Machine-learning estimates, not calculations

Crystal & Space group & System & Method & Remark & Result \\
\hline
2H-AlN & - & La on Al's site next to Sb on Al's site & ML-predicted HSE06 & shallow levels aren't counted & 0/-1 level relative to the VBM 5.24 eV \\
germanium & - & iron in place of one germanium atom next to substitutional indium on the germanium sublattice & ML-HSE06 & shallow levels aren't counted & 0/-1 thermodynamic level (from VBM) 0.1 eV \\
HfZrO4 & Pc & Mg-on-Zr substitution and the Mg_Hf substitutional defect side by side, an ordered alloy & estimated HSE06 & shallow levels aren't counted & transition level for -2/-4 relative to the VBM 1.75 eV \\
4H-SiC & - & N occupying one Si site and Ga occupying one Si site side by side & ML-HSE06 & shallow levels aren't counted & 0/-1 ionization level above the VBM 2.49 eV \\
wurtzite GaN & - & V_Ga-Cl_i complex & surrogate HSE06 & shallow levels aren't counted & E(-1/-2) − E_VBM 1.98 eV \\
α-Al2O3 & - & P on O's site next to Si on Al's site & estimated HSE06 & shallow levels aren't counted & position of the +1/0 level above the VBM 3.06 eV \\
monoclinic ZrO2 & - & F_O-In_Zr complex & ML-estimated HSE06 & shallow levels aren't counted & 0/-2 level, VBM-referenced 5.01 eV \\
zinc-blende GaAs & F-43m & one Mn atom in an interstitial position as a nearest neighbour of one S atom in place of a host As atom & ML-estimated HSE06 & shallow levels aren't counted & position of the +1/0 level above the VBM 1.18 eV \\